Machine-learning estimates, not calculations

## low quartz (SiO2), nearest-neighbor pair of a copper interstitial and a B_Si substitution
ML-HSE06 results
association energy for B_Si(0) + Cu_i(+1) → B_Si–Cu_i(+1): 2.52 eV

## wurtzite AlN, nearest-neighbor pair of a C_i interstitial and a vacant N site
ML-HSE06 results
stabilization energy of the pair in v_N(0) + C_i(-2) → v_N–C_i(-2): 2.7 eV

## TiO2 (P42/mnm), interstitial Ba atoms with charge +2, rutile
ML-predicted r2SCAN results
hopping barrier for long-range diffusion: 1.7 eV

## bulk 2H-WSe2, Nb in place of one W atom beside B replacing a W atom
estimated HSE06 results
E_B (neutral): 0.38 eV

## 4H-SiC, Si on C's site next to interstitial Fe
estimated HSE06 results
remark: shallow levels aren't counted
energy of the +1/0 transition above the valence band top: 2.32 eV

## wurtzite GaN, Te at a site normally held by N and I substituting for N side by side
surrogate HSE06 results
binding energy (positive if they attract) (Fermi level at the conduction band's bottom): 0.11 eV

## C-type Sc2O3, Si_O substitution paired with an extra, interstitial Na atom
estimated HSE06 results
remark: shallow levels aren't counted
thermodynamic +3/+1 level above the valence band: 2.74 eV

## TiSi2, Zn_Si bound to a nearest-neighbour Si vacancy, C54
ML-predicted r2SCAN results
long-range migration barrier: 1.02 eV

## diamond-cubic Ge (Fd-3m), nearest-neighbor pair of an extra, interstitial F atom and a Be_i interstitial
estimated HSE06 results
remark: shallow levels aren't counted
transition level above valence band (+1/-1): 0.69 eV

## GaP, Zr interstitial in the +2 charge state, zinc-blende
ML-r2SCAN results
migration energy: 1.73 eV

## InP, interstitial He in the 0 charge state, zinc-blende
ML-estimated HSE06 results
kinetic barrier to long-range diffusion: 0.79 eV

## TaN (P-6m2), Zn_N–V_N complex, WC-type
ML-r2SCAN results
migration enthalpy: 4.91 eV